Estimated by a model fitted to DFT

crystal	functional	remark	result
Sb(0001)/B-ended MoB₂(0001) interface	ML-r²SCAN+rVV10	this method has passed no lab check, and failed one on pairs that react	work of separation (WoS) 0.82 J m-2
SrSn(001) deposited on LaTe(100)	ML-r²SCAN+rVV10	-	work of interfacial separation 0.9 J m-2
ScNi₂(111) deposited on ScPd₃(111)	ML-r²SCAN+rVV10	-	work of interfacial separation 3.75 J m-2
Re(101̄0) deposited on RbLaS₂(0001)	ML-r²SCAN+rVV10	this method failed a lab check: work of separation	work of interfacial separation 0.35 J m-2
Nb₂C(100) deposited on ZnCl₂(110)	ML-r²SCAN+rVV10	this method failed a lab check: work of separation	work of interfacial separation 1.74 J m-2
Cmcm HfGe2(010) on P63/mmc Ti(10-11)	ML-r²SCAN+rVV10	-	work of interfacial separation 4.39 J m-2
hexagonal Co(0001) deposited on LaCu₂(101̄1)	ML-r²SCAN+rVV10	-	work of interfacial separation 3.09 J m-2
Cmcm BaPd(111) on Pm-3m NbIr3(100)	ML-r²SCAN+rVV10	-	work of interfacial separation 2.72 J m-2
Ag(111) deposited on TbHg(111)	ML-r²SCAN+rVV10	-	work of interfacial separation 1.95 J m-2
α-W(110) deposited on HfW₂(111)	ML-r²SCAN+rVV10	-	work of interfacial separation 6.45 J m-2
Rh(110) deposited on MnF₂(100)	ML-r²SCAN+rVV10	this method failed a lab check: work of separation	work of interfacial separation 0.85 J m-2
Cmcm TiSi2(010) on Pm-3m TiRu(100)	ML-r²SCAN+rVV10	-	work of interfacial separation 4.82 J m-2
ZrCoBi(110) deposited on BaF₂(110)	ML-r²SCAN+rVV10	-	work of interfacial separation 1.02 J m-2
Mo₂GaC(101̄2) deposited on Tl(0001)	ML-r²SCAN+rVV10	-	work of interfacial separation 1.69 J m-2
I4/mmm Ba2SnO4(001) on Fd-3m ZnAl2O4(100)	ML-r²SCAN+rVV10	-	work of interfacial separation 1.48 J m-2
RuGa₂(010) deposited on cubic GeTe(110)	ML-r²SCAN+rVV10	-	work of interfacial separation 1.7 J m-2